Surrogate-model predictions for real and hypothetical materials

* Pd4SiAs (No. 62): ML-r2SCAN meta-GGA resistivity–mean free path product along the best axis 16 ×10⁻¹⁶ Ω m²
* LuAuRu (No. 63): ML-r2SCAN meta-GGA resistivity–mean free path product along the best axis 12 ×10⁻¹⁶ Ω m²